Output of a DFT surrogate:

Crystal	Symmetry	Case	Functional	Electron effective mass [m_e]
NaCs$_3$I$_8$Br$_2$	Pm, monoclinic	-	ML-r2SCAN+rVV10	0.78
PtNbP$_3$O$_{12}$	R3c, rhombohedral	-	ML-DFT-r2SCAN	3.0
ZnCaSe$_2$	Pna2$_1$, orthorhombic	-	ML-HSE06 with spin-orbit coupling where it matters, over all directions	0.276
MgRbCl$_3$	Pm$\bar{3}$m, cubic	-	ML-r2SCAN+rVV10	0.38
RbFrBr$_2$	P4/nmm, tetragonal	-	ML-r2SCAN+rVV10	0.36
CaSrTi2S6	I4mm	carriers: electrons	ML-HSE06 with spin-orbit coupling where it matters, over all directions	0.50
VGaO$_4$	P$\bar{1}$, triclinic	-	ML-DFT-r2SCAN	8.6
Li2Ca(CO3)2	R-3	-	ML-r2SCAN+rVV10	1.66
CdBi2MnO4	C2/c	-	ML-r2SCAN+U	0.38
CuZnScO3	R3m	-	ML-DFT-r2SCAN	0.59
C$_8$H$_{12}$NO$_5$NbS$_2$	P2$_1$/m, monoclinic	-	ML-r2SCAN+rVV10	6.3
MoNOF$_7$	P$\bar{1}$, triclinic	-	ML-r2SCAN+rVV10	27.3
ordered Cs$_{0.8}$Rb$_{0.2}$H	R$\bar{3}$m, rhombohedral	-	ML-r2SCAN+rVV10	0.53
TiSrBaF$_6$	P4/nmm, tetragonal	-	ML-r2SCAN+U	4.6
Ra3Sc6Bi2O15	P3121	-	ML-r2SCAN+rVV10	1.65
ScGe2TaO8	I-4m2	-	ML-DFT-r2SCAN	1.72